ZnSO<sub>3</sub>·5H<sub>2</sub>O in P1, #1 was studied in ML-r2SCAN+rVV10, where its hole density of states mass equals 10.5 m_e.
Within ML-r2SCAN+rVV10, K<sub>8</sub>Ba<sub>2</sub>Ac<sub>6</sub>Ce<sub>2</sub>S<sub>19</sub> in R-3m, #166 is found to have a hole density of states mass of 5.5 m_e.
V<sub>2</sub>Sb(CrO<sub>4</sub>)<sub>3</sub> in C2/c, #15 was studied in ML-r2SCAN+U, where its hole density of states mass equals 4.7 m_e.
Within ML-r2SCAN+U+rVV10, Ni<sub>3</sub>PoRh<sub>6</sub>ClO<sub>13</sub> in Pmmn, #59 is found to have a hole density of states mass of 4.2 m_e.
Ba2Mn3ZnCuCl14F3 in Cc was studied in ML-r2SCAN+U, where its hole density of states mass equals 4.9 m_e.
NaLi<sub>3</sub>Al<sub>4</sub>Ni<sub>4</sub>F<sub>24</sub> in C2/m, #12 was studied in ML-r2SCAN+U, where its hole density of states mass equals 16.3 m_e.
Within ML-r2SCAN+rVV10, Ga3S4 in C2/m is found to have a hole density of states mass of 2.80 m_e.
As3PAtS4Br3O4 in #160 was studied in ML-r2SCAN+rVV10, where its hole density of states mass equals 5.0 m_e.
RbBa2PaTe5 in Immm was studied in ML-r2SCAN+rVV10, where its hole density of states mass equals 1.93 m_e.
MgV<sub>4</sub>O<sub>11</sub> in Cm, #8 was studied in ML-DFT (r2SCAN), where its hole density of states mass equals 7.1 m_e.
Within ML-DFT (r2SCAN), LuSiBO5 in P3121 is found to have a hole density of states mass of 4.4 m_e.
Cs<sub>8</sub>HfMo<sub>6</sub>Se<sub>24</sub> in C2/m, #12 was studied in ML-DFT (r2SCAN), where its hole density of states mass equals 3.56 m_e.